Rough figures, taken from calculations and perturbed at random.

The approximate r²SCAN+rVV10 with HSE06 band edges data give the VBM of CdPSe₃ relative to WSi₂N₄ for WSi2N4 on CdPSe3 (remark: this method failed a lab check: barrier for holes) as about -0.30 eV.
If approximate r²SCAN+rVV10 with HSE06 band edges is used for the BiI₃/GeSe vdW heterojunction (remark: this method failed a lab check: barrier for holes), the resulting VBM of GeSe relative to BiI₃ is 1.46 eV.
In approximate r²SCAN+rVV10 with HSE06 band edges, the VBM of PtSSe relative to Mo₀.₅W₀.₅Te₂ associated with Mo0.5W0.5Te2 on PtSSe (remark: this method failed a lab check: barrier for holes) is about -1.04 eV.
Note that the approximate r²SCAN+rVV10 with HSE06 band edges VBM of MoSe₂ relative to PtSSe for PtSSe on MoSe2 (remark: this method failed a lab check: barrier for holes) is -0.14 eV.
Using approximate r²SCAN+rVV10 with HSE06 band edges, we find that the VBM of PtO₂ relative to MoTe₂ for MoTe2 on PtO2 (remark: this method failed a lab check: barrier for holes) is -3.11 eV.
The approximate r²SCAN+rVV10 with HSE06 band edges number for the VBM of ZrSSe relative to GaS of GaS on ZrSSe (remark: this method failed a lab check: barrier for holes) is 0.25 eV.
If you need the VBM of Mo₀.₇₅W₀.₂₅S₂ relative to BiTeI for the BiTeI/W₀.₂₅Mo₀.₇₅S₂ vdW heterojunction (remark: this method failed a lab check: barrier for holes), approximate r²SCAN+rVV10 with HSE06 band edges gives about 0.56 eV.
System: the MgI₂/WSi₂N₄ vdW heterojunction (remark: this method failed a lab check: barrier for holes); functional: approximate r²SCAN+rVV10 with HSE06 band edges; VBM of WSi₂N₄ relative to MgI₂: 0.85 eV.
Approximate r²SCAN+rVV10 with HSE06 band edges | the SiH/GaSe vdW heterojunction (remark: this method failed a lab check: barrier for holes) | VBM of GaSe relative to SiH | -0.94 eV
The approximate r²SCAN+rVV10 with HSE06 band edges value of the VBM of BiClTe relative to ZrNBr for ZrNBr on BiClTe (remark: this method failed a lab check: barrier for holes) is 1.38 eV.
When MgPSe3 on WSe2 (remark: this method failed a lab check: barrier for holes) is treated with approximate r²SCAN+rVV10 with HSE06 band edges, the VBM of WSe₂ relative to MgPSe₃ is about 1.48 eV.
The approximate r²SCAN+rVV10 with HSE06 band edges data give the VBM of MoS₂ relative to SnSe₂ for the SnSe₂/MoS₂ vdW heterojunction (remark: this method failed a lab check: barrier for holes) as -0.1 eV.
